Properties predicted by machine learning for known or invented materials

Within ML-r2SCAN+rVV10, amorphous Sn60Al25Sb15 oxide (remark: a learned potential made the glass) is found to have a density (d) of 5.90 g/cc.

Within ML-DFT-r2SCAN, melt-quenched amorphous N27Ni13Zr60 (remark: a learned potential made the glass) is found to have a density (d) of 6.74 g/cc.

melt-quenched amorphous Sc0.42Al0.22Si0.2Hf0.16O1.68 was studied in ML-r2SCAN+rVV10 (remark: a learned potential made the glass), where its density (d) equals 4.40 g/cc.

Within ML-r2SCAN+rVV10, a-Sb9Si27Sn4Zr60 (remark: a learned potential made the glass) is found to have a density (d) of 6.05 g/cc.

Within ML-r2SCAN+rVV10, melt-quenched amorphous Si0.86La0.08Li0.06OxNy (N/(N+O) = 0.77) (remark: a learned potential made the glass) is found to have a density (d) of 3.30 g/cc.

Within ML-r2SCAN+rVV10, amorphous Al55Zr23Hf18Sb4 oxynitride with 46% N (remark: a learned potential made the glass) is found to have a density (d) of 5.39 g/cc.

Within ML-r2SCAN+rVV10, melt-quenched amorphous Bi0.64Te0.36O1.68 (remark: a learned potential made the glass) is found to have a density (d) of 7.48 g/cc.

amorphous Ge40Sn4Sb56 was studied in ML-r2SCAN+rVV10 (remark: a learned potential made the glass), where its density (d) equals 5.89 g/cc.

amorphous Te42As23S24Se11 was studied in ML-r2SCAN+rVV10 (remark: a learned potential made the glass), where its density (d) equals 4.65 g/cc.

Within ML-DFT-r2SCAN, amorphous B66Zr12Fe22 (remark: a learned potential made the glass) is found to have a density (d) of 6.00 g/cc.

a-B36Fe61Ni3 was studied in ML-DFT-r2SCAN (remark: a learned potential made the glass), where its density (d) equals 7.06 g/cc.

melt-quenched amorphous Ga3S11Se86 was studied in ML-r2SCAN+rVV10 (remark: a learned potential made the glass), where its density (d) equals 3.99 g/cc.

melt-quenched amorphous Sn0.49Zn0.21Al0.19Ga0.11O1.64 was studied in ML-r2SCAN+rVV10 (remark: a learned potential made the glass), where its density (d) equals 5.79 g/cc.

amorphous Al51Si49 oxynitride with 68% N was studied in ML-r2SCAN+rVV10 (remark: a learned potential made the glass), where its density (d) equals 3.04 g/cc.

amorphous W75P16La9 was studied in ML-DFT-r2SCAN (remark: a learned potential made the glass), where its density (d) equals 14.79 g/cc.

a-Co18Fe65P17 was studied in ML-DFT-r2SCAN (remark: a learned potential made the glass), where its density (d) equals 7.41 g/cc.